La3N4H3 (P2, monoclinic), point defect N_i / ML-DD-RSH-CAM (remark: further charges may be stable) / transition level above valence band (0/-1) 1.65 eV
YCaSn (I4/mmm, tetragonal), (001) surface plane / ML-RPBE / adsorption energy of N by RPBE -0.02 eV
1L ZrSe3/NiSi2(110) / ML-r2SCAN+rVV10 with HSE06 band edges (remark: this method failed a lab check) / electron barrier 0.36 eV
LaPaSe4 (P2221, orthorhombic), (010) surface plane / ML-r²SCAN / surface energy 0.49 J/m²